Rough figures, taken from calculations and perturbed at random

4H-SiC, N at an interstitial site directly beside a single O atom replacing C by approximate HSE06 (remark: O_C–N_i(0) can rearrange into a lower defect; O_C–N_i can rearrange into a lower defect; N_i can rearrange into a lower defect) → fixed-charge binding energy (q = 0) 2.88 eV
wurtzite GaN, B substituting for Ga next to an extra, interstitial N atom by approximate HSE06 → energy lowering upon pairing, B_Ga(0) + N_i(+1) → B_Ga–N_i(+1) 1.32 eV